Machine-learning estimates, not calculations

{"formula": "tetragonal Mo₃B₂ (201)/tetragonal CrO₂ (110) interface", "xc": "ML-estimated r2SCAN+rVV10", "W_sep [J m-2]": 2.66}
{"formula": "orthorhombic Sr₂Ge (001)/rhombohedral NaTmS₂ (101̄4) interface", "xc": "ML-estimated r2SCAN+rVV10", "W_sep [J m-2]": 0.86}
{"formula": "orthorhombic LaGaO₃ (110)/orthorhombic MgSiN₂ (010) interface", "xc": "ML-estimated r2SCAN+rVV10", "W_sep [J m-2]": 2.21}
{"formula": "cubic Tm₂O₃ (110)/orthorhombic GdAlO₃ (001) interface", "xc": "ML-estimated r2SCAN+rVV10", "W_sep [J m-2]": 2.37}
{"formula": "tetragonal TaMoN (001)/WC-type MoP (101̄0) interface", "xc": "ML-estimated r2SCAN+rVV10", "W_sep [J m-2]": 1.89}
{"formula": "orthorhombic Cu₂GeTe₃ (010)/rhombohedral Ba₂BiSbO₆ (112̄0) interface", "xc": "ML-estimated r2SCAN+rVV10", "remark": "this method failed a lab check: work of separation", "W_sep [J m-2]": 0.54}
{"formula": "hexagonal NbSi₂ (101̄0)/cubic Ag₂O (110) interface", "xc": "ML-estimated r2SCAN+rVV10", "remark": "this method failed a lab check: work of separation", "W_sep [J m-2]": 3.45}
{"formula": "Pt₃Sn (111)/Mo-terminated SrMoO₃ (001)", "xc": "ML-estimated r2SCAN+rVV10", "remark": "this method has passed no lab check, and failed one on pairs that react", "W_sep [J m-2]": 1.86}
{"formula": "cubic Ir (110)/fluorite-type HgF₂ (110) interface", "xc": "ML-estimated r2SCAN+rVV10", "remark": "this method failed a lab check: work of separation", "W_sep [J m-2]": 2.34}
{"formula": "La (111)/ZrO2-terminated BaZrO₃ (001)", "xc": "ML-estimated r2SCAN+rVV10", "remark": "this method failed a lab check: a work of adhesion's change between two substrates", "W_sep [J m-2]": 1.67}
{"formula": "tetragonal InGaP₂ (100) [zincblende (110)]/orthorhombic BaCl₂ (100) interface", "xc": "ML-estimated r2SCAN+rVV10", "W_sep [J m-2]": 0.41}
{"formula": "trigonal SiO₂ (101̄0)/zinc-blende AlSb (110) interface", "xc": "ML-estimated r2SCAN+rVV10", "W_sep [J m-2]": 1.79}
{"formula": "cubic SrO (100)/spinel Co₃O₄ (100) interface", "xc": "ML-estimated r2SCAN+rVV10", "W_sep [J m-2]": 1.74}
{"formula": "L21 Co₂FeAl (111)/hexagonal TiSe (101̄0) interface", "xc": "ML-estimated r2SCAN+rVV10", "W_sep [J m-2]": 3}
{"formula": "Pb(001) on Li3PO4(110) (lithiophosphate structure)", "xc": "ML-estimated r2SCAN+rVV10", "remark": "this method failed a lab check: a work of adhesion's change between two substrates", "W_sep [J m-2]": 0.29}
{"formula": "tetragonal LaCuOSe (101)/monoclinic As₂Te₃ (100) interface", "xc": "ML-estimated r2SCAN+rVV10", "W_sep [J m-2]": 0.64}